Estimates, from a fitted model

Columns: ML-estimated fundamental band gap [eV]; ML-estimated point of fusion [K]; ML-estimated volume per atom [Å^3]; ML-estimated θ_D [K]; ML-estimated polycrystalline shear modulus [gigapascals]
Cs0.95Rb0.05PrSe2 is 2.90, 1636, 34.5, 195, 20.4
Sn3ScSe6 is 0.79, 1105, 25.8, 189, 16.9
Sm3In3Fe2Sn6Se17 is 0.79, 1121, 25.5, 197, 20.1
CaMn(PbO3)2 is 1.39, 1478, 12.86, 340, 57
K2NiSn3Se8 is 1.33, 889, 28.7, 161, 10.6
CsGe5TlO12 is 3.44, 1362, 14.70, 337, 33.3
LaKSiS4 is 3.86, 1355, 25.5, 241, 15.0
Mn(ClO3)2 (P21) is 3.46, 394, 15.48, 242, 10.4
Cd2P3I0.94F0.06 is 1.78, 1023, 23.8, 227, 22.7
Na2PbSe3 is 1.43, 832, 26.6, 166, 11.6
YLiSe2 is 2.86, 1673, 23.3, 268, 26.4
Cs2Hg3S8Sn2 is 2.60, 923, 29.4, 147, 10.8
TlBiAs2Se6 is 0.97, 775, 26.5, 161, 13.1
SrGeGaBr is 1.27, 975, 27.1, 240, 21.5
Sr2.6Ba0.4TlN3 is 0.96, 1226, 20.8, 258, 31.8
Na2Ga2GeS5.4Se0.6 is 3.12, 979, 23.7, 246, 13.7
MnBSbO6 is 1.99, 1372, 10.66, 542, 72
Zn4MnSe5 is 2.79, 1536, 23.3, 251, 24.3
Zn0.9Mn0.1Te is 2.29, 1328, 28.2, 211, 21.3
Sb2TeBr2O11 is 3.33, 838, 15.53, 260, 22.8
AgCdAsSe3 is 1.57, 800, 24.4, 167, 13.6
Cs3Pr3Zn7Se12S is 2.35, 1396, 28.0, 201, 18.4
Ca3As6O6N8 (No. 147) is 3.74, 1148, 13.55, 400, 35.7
PH9Br3N3 is 4.53, 388, 13.83, 203, 5.5